* B2Fe5Nb6Ta2WZn2 (P-3m1): ML-r2SCAN ΔE_f -0.2 eV per atom